Machine-learning estimates, not calculations

| Crystal | Space group | Case | Method | Remark | Result |
|---|---|---|---|---|---|
| wurtzite GaN | P63mc | As on N's site next to interstitial K | ML-predicted DFT-HSE06 | - | binding energy (positive if they attract) (Fermi level at mid-gap) 0.19 eV |
| monoclinic ordered Hf₀.₅Zr₀.₅O₂ | No. 7 | pair made of an Al-for-Zr substitution and a Si-for-O substitution, an ordered alloy | estimated DFT-HSE06 | - | binding energy (positive if they attract) (Fermi level at mid-gap) 2.9 eV |
| α-SnO | No. 129 | pair made of a S-for-O substitution and a S-for-O substitution | estimated DFT-HSE06 | - | binding energy (positive if they attract) (S_O(0) + S_O(0) → S_O–S_O(0)) 0.06 eV |
| zircon (ZrSiO₄) | - | pair made of a Fe-for-Si substitution and a Hf-for-Zr substitution | surrogate DFT-HSE06 | shallow levels aren't counted | transition level above valence band (0/-1) 1.64 eV |
| monoclinic InGaZnO₄ | No. 10 | pair made of an As-for-Zn substitution and a Sr-for-Zn substitution, an ordered alloy | ML-predicted DFT-HSE06 | shallow levels aren't counted | transition level below conduction band (+2/+1) 1.18 eV |
| monoclinic HfO₂ | - | pair made of a Be-for-Hf substitution and a Si-for-O substitution | estimated DFT-HSE06 | shallow levels aren't counted | transition level below conduction band (-2/-3) 1.5 eV |
| cubic Y₂O₃ | - | pair made of a Ca-for-Y substitution and a Sn-for-Y substitution | surrogate DFT-HSE06 | - | binding energy (positive if they attract) (Ca_Y(0) + Sn_Y(+1) → Ca_Y–Sn_Y(+1)) 0.35 eV |
| ZnS | F-43m | As migration by the vacancy mechanism, zinc-blende, on S's site, paired with a vacancy of S, charge -1 | ML-estimated DFT-HSE06 | - | migration barrier 2.77 eV |
| Si | - | pair made of a lattice vacancy and Cr at an interstitial site | surrogate DFT-HSE06 | - | binding energy (positive if they attract) (v_Si(-1) + Cr_i(+1) → v_Si–Cr_i(0)) 2.44 eV |
| ZnSe | - | pair made of a Na-for-Zn substitution and C at an interstitial site | ML-estimated DFT-HSE06 | - | binding energy (positive if they attract) (Na_Zn(-1) + C_i(-1) → Na_Zn–C_i(-2)) -0.13 eV |
| bixbyite In₂O₃ | No. 206 | pair made of a P-for-O substitution and Mn at an interstitial site | estimated DFT-HSE06 | - | binding energy (positive if they attract) (Fermi level at the host's own trapped hole's level) -4.16 eV |
| Ge | - | migration of the Mn interstitial, neutral charge state | ML-estimated DFT-r2SCAN | - | migration barrier 0.33 eV |
| bixbyite Sc₂O₃ | - | migration of the S interstitial, neutral charge state | surrogate DFT-HSE06 | - | migration barrier 1.43 eV |
| bulk 2H-MoS₂ | - | migration of the vanadium interstitial, neutral charge state | ML-estimated DFT-r2SCAN | - | migration barrier 1.38 eV |
| diamond (C) | - | pair made of substitutional Cr and substitutional O | ML-predicted DFT-HSE06 | - | binding energy (positive if they attract) (Cr_C(0) + O_C(-1) → Cr_C–O_C(-1)) 4.89 eV |
| β-Ga₂O₃ | - | migration of the Sc interstitial, 3+ charge state | ML-predicted DFT-r2SCAN | - | migration barrier 0.77 eV |
| tetragonal rutile SnO₂ | - | pair made of Be at an interstitial site and Fe at an interstitial site | estimated DFT-HSE06 | - | binding energy (positive if they attract) (Fermi level at mid-gap) -1.04 eV |
| GaP | - | migration of the vanadium interstitial, 1+ charge state | ML-estimated DFT-r2SCAN | - | migration barrier 0.99 eV |
| 4H-SiC | - | pair made of a Mg-for-Si substitution and a Se-for-Si substitution | surrogate DFT-HSE06 | - | binding energy (positive if they attract) (Mg_Si(-2) + Se_Si(0) → Mg_Si–Se_Si(-2)) 0.45 eV |
| wurtzite ZnO | P63mc | B on Zn's site next to Mn on Zn's site | surrogate DFT-HSE06 | - | binding energy (positive if they attract) (B_Zn(+1) + Mn_Zn(+1) → B_Zn–Mn_Zn(+2)) -0.22 eV |
| cubic BAs | - | pair made of a C-for-As substitution and a Mn-for-B substitution | surrogate DFT-HSE06 | - | binding energy (positive if they attract) (Fermi level at mid-gap) 0.63 eV |
| tetragonal HfSiO₄ | No. 141 | pair made of an Al-for-Si substitution and Cl at an interstitial site | ML-predicted DFT-HSE06 | shallow levels aren't counted | transition level above valence band (0/-1) 3.89 eV |
| hexagonal La₂O₃ | No. 164 | pair made of a F-for-O substitution and a Zr-for-La substitution | estimated DFT-HSE06 | shallow levels aren't counted | transition level above valence band (0/-2) 5.03 eV |
| SiGe | F-43m | Ni migration by the interstitial mechanism, ordered zinc-blende, charge 0 | ML-DFT-HSE06 | - | migration barrier 0.5 eV |